Compound & Space group & System & Theory & Remark & Charge-state transition level (+/0) referenced to the VBM [eV] \\
\hline
FePr$_{2}$BaS$_{5}$ & I4/mcm, tetragonal & S-on-Fe antisite defect & ML-r2SCAN+rVV10 with HSE06 band edges & further charges may be stable; 4f levels left out & 0.45 \\